Surrogate-model predictions

* Cmcm HfTe5(010) on Cmcm La3TaO7(110): ML-r2SCAN+rVV10 (remark: this method failed a lab check: work of separation) W_sep 0.39 J/m^2
* fcc Co(100) covered by Ta2Ni(110): ML-r2SCAN+rVV10 W_sep 5.32 J/m^2
* LiYF4(101)–Al(111) interface: ML-r2SCAN+rVV10 (remark: this method failed a lab check: a work of adhesion's change between two substrates) W_sep 0.39 J/m^2
* SrGeO3(11-1) covered by ZrGe(001): ML-r2SCAN+rVV10 (remark: this method failed a lab check: work of separation) W_sep 1.03 J/m^2
* ZnSe(110) covered by Ta2C(01-11): ML-r2SCAN+rVV10 (remark: this method failed a lab check: work of separation) W_sep 1.6 J/m^2
* P6/mmm FeSn(10-10) on P-3m1 CaCd2As2(10-11): ML-r2SCAN+rVV10 (remark: this method failed a lab check: work of separation) W_sep 0.84 J/m^2
* CaMg2As2(10-11) covered by CaCd2As2(10-11): ML-r2SCAN+rVV10 W_sep 1.31 J/m^2
* Cs2PtCl6(110) covered by tetragonal HfO2(100): ML-r2SCAN+rVV10 W_sep 0.44 J/m^2
* RbN3(100) covered by Ru(0001): ML-r2SCAN+rVV10 (remark: this method failed a lab check: work of separation) W_sep 0.82 J/m^2
* P6/mmm TaB2(0001) on Fm-3m Pd(111): ML-r2SCAN+rVV10 W_sep 5.62 J/m^2
* P63/m Nb3S4(11-20) on Fm-3m ZrC(100): ML-r2SCAN+rVV10 W_sep 1.3 J/m^2
* I4/mmm MoSi2(001) on R-3m AgInO2(01-12): ML-r2SCAN+rVV10 (remark: this method failed a lab check: work of separation) W_sep 2.17 J/m^2